Estimates for ideal, clean interfaces

Calculations on a rhombohedral cadmium cyanamide (01-12)/tin selenide (100) (Pnma) junction with ML-r2SCAN+rVV10 yield an ideal work of separation of 0.42 J/m².

With ML-r2SCAN+rVV10, we obtain for I4/mmm Sr4P2O(101) on P-1 Fe3Al2Si3(001) an ideal work of separation of 1.66 J/m².

With ML-r2SCAN+rVV10, we obtain for P63mc AlN(10-10) on P212121 GeF2(101) an ideal work of separation of 2.15 J/m².

With ML-r2SCAN+rVV10, we obtain for Ir(001) on YAlO3(100) (orthorhombic perovskite structure) (remark: this method failed a lab check: a work of adhesion's change between two substrates) an ideal work of separation of 1.57 J/m².

Calculations on I4/mcm W5Si3(101) on I4/m Ti5Te4(110) with ML-r2SCAN+rVV10 yield an ideal work of separation of 1.74 J/m².

Calculations on a cubic yttrium dihydride (111)/B2 ErMg(100) junction with ML-r2SCAN+rVV10 yield an ideal work of separation of 1.56 J/m².

With ML-r2SCAN+rVV10, we obtain for a η′-Cu6Sn5(100)/half-Heusler lithium zinc phosphide (110) junction (remark: this method failed a lab check: work of separation) an ideal work of separation of 1 J/m².

Calculations on a cubic Cu3Au(111)/hexagonal rhenium(0001) junction with ML-r2SCAN+rVV10 yield an ideal work of separation of 4.22 J/m².

Calculations on a ZrSi2-type hafnium digermanide (010)/rhombohedral CaGa2As2(10-14) junction with ML-r2SCAN+rVV10 (remark: this method failed a lab check: work of separation) yield an ideal work of separation of 1.29 J/m².

With ML-r2SCAN+rVV10, we obtain for a cubic zirconium carbide (100)/tetragonal iron platinum (101) junction an ideal work of separation of 2.45 J/m².

Calculations on a trigonal CuScS2(11-20)/orthorhombic strontium zinc oxide (001) junction with ML-r2SCAN+rVV10 yield an ideal work of separation of 1.84 J/m².

With ML-r2SCAN+rVV10, we obtain for an orthorhombic diniobium carbide (100)/c-BN(110) junction (remark: this method failed a lab check: work of separation) an ideal work of separation of 2.18 J/m².